These calculated values have been blurred a little, so none is exact

A vacancy on the silicon sublattice paired with a carbon atom occupying a silicon lattice site (V_Si–C_Si) in zinc-blende GeSi (chemically ordered alloy) was studied in approximate HSE06 (remark: C_Si–v_Si can rearrange into a lower defect; C_Si(0) can rearrange into a lower defect), where its binding energy (positive if they attract) (Fermi level at the valence band's top) equals -0.18 eV.
Within approximate HSE06, an aluminum atom occupying an yttrium lattice site paired with an aluminum atom occupying an yttrium lattice site (Al_Y–Al_Y) in C-type O3Y2 is found to have a binding energy (positive if they attract) (Al_Y(0) + Al_Y(+1) → Al_Y–Al_Y(+1)) of 0.75 eV.